Estimates for ideal, clean interfaces

When cubic YNiBi (100) on cubic ZnSe2 (100) is calculated with surrogate r2SCAN+rVV10, the work of separation is 1.98 J/m².